Output of a DFT surrogate for materials that may not exist.

amorphous Hf-Zr-Ta-O (cation ratio Hf:Zr:Ta = 61:34:5) / ML-r2SCAN with HSE06's shift (remark: a learned potential made the glass; this method failed a lab check) / predicted optical band gap (Tauc): 5.1 eV
amorphous Al-Y-Hf-O (cation ratio Al:Y:Hf = 67:21:12) / ML-r2SCAN with HSE06's shift (remark: a learned potential made the glass; this method failed a lab check) / predicted optical band gap (Tauc): 5.9 eV
amorphous Te58Ti23Ta10Zr9 oxide / ML-r2SCAN with HSE06's shift (remark: a learned potential made the glass; this method failed a lab check) / predicted optical band gap (Tauc): 3.7 eV
amorphous Si-Y-Hf-O (cation ratio Si:Y:Hf = 56:32:12) / ML-r2SCAN with HSE06's shift (remark: a learned potential made the glass; this method failed a lab check) / predicted optical band gap (Tauc): 6.3 eV